Q: What does ML-r²SCAN give for hexagonal CePdMg (P6̄2m)?
A: The plasma energy is 2.64 eV.